Estimated by a model fitted to DFT

Calculations on PtIn₂ (110) [Fm3̄m] grown on ThSe₂ (100) [Pnma] with surrogate r²SCAN+rVV10 (remark: this method failed a lab check: work of separation) yield a work of separation of 0.71 J/m².
With surrogate r²SCAN+rVV10, we obtain for Pnnm CuSe2(101) on Fd-3m Si(100) (remark: this method failed a lab check: work of separation) a work of separation of 1.62 J/m².
Calculations on P4/mmm CoPt(001) on I4/mmm Sr4As2O(101) with surrogate r²SCAN+rVV10 (remark: this method failed a lab check: work of separation) yield a work of separation of 1.88 J/m².
With surrogate r²SCAN+rVV10, we obtain for In₂Si₂O₇ (010) [C2/m] grown on RbNdO₂ (0001) [R3̄m] a work of separation of 0.86 J/m².
With surrogate r²SCAN+rVV10, we obtain for P6/mmm LaGa2(0001) on I41/amd Sn(100) a work of separation of 2.1 J/m².
Calculations on Hf₃AlN (001) [Cmcm] grown on Sc₂O₂S (0001) [P6₃/mmc] with surrogate r²SCAN+rVV10 (remark: this method failed a lab check: work of separation) yield a work of separation of 1.76 J/m².
Calculations on YGe₃ (010) [Cmcm] grown on NbIr (101) [P4/mmm] with surrogate r²SCAN+rVV10 yield a work of separation of 3.76 J/m².
With surrogate r²SCAN+rVV10, we obtain for KAs (010) [P2₁2₁2₁] grown on ZnCl₂ (010) [Pna2₁] a work of separation of 0.81 J/m².
With surrogate r²SCAN+rVV10, we obtain for diamond-structured C (001) covered by Ru (0001) (remark: this method failed its lab check) a work of separation of 3.98 J/m².
Calculations on MoSi₂ (001) [I4/mmm] grown on Ag₂ZnSiS₄ (010) [Pc] with surrogate r²SCAN+rVV10 (remark: this method failed a lab check: work of separation) yield a work of separation of 1.16 J/m².
With surrogate r²SCAN+rVV10, we obtain for Cmcm Pd3Te2(021) on Pbam Ru5Si3(010) a work of separation of 2.83 J/m².
Calculations on HgIn (101̄4) [R3̄m] grown on HfIr₃ (111) [Pm3̄m] with surrogate r²SCAN+rVV10 yield a work of separation of 2.66 J/m².